compound & space group & case & method & formation energy of a close antisite pair [eV] \\
\hline
F$_4$LaPd & #140 & Pd–La exchange defect, charge: 0 & ML-r²SCAN & 2.73 \\
CoPt$_2$ & #139 & Pt–Co exchange defect, charge: 0 & ML-r²SCAN & 0.66 \\
Sn$_3$ZnZr$_5$ & #193 & Sn–Zn exchange defect, charge: 0 & ML-r²SCAN & 1.18 \\
Pt3Ni & Pnma & Ni and Pt on each other's sites, charge: 0 & ML-r²SCAN & 0.23 \\